Output of a DFT surrogate for materials that may not exist (not simulated directly).

[ML-r2SCAN] tetragonal CdLi2SiTe4 [I-42m, tetragonal]: largest longitudinal g = 34 mV m/N
[ML-r2SCAN] orthorhombic SrB5O7F3 [Cmc21, orthorhombic]: largest longitudinal g = 124 mV m/N
[ML-r2SCAN+rVV10 and r2SCAN] tetragonal ordered Rb0.5K0.5SrBi [P4mm, tetragonal]: largest longitudinal g = 40 mV m/N
[ML-r2SCAN+rVV10 and r2SCAN] Cd13Cu2GeTe9Se3S4 [Pc]: largest longitudinal g = 46 mV m/N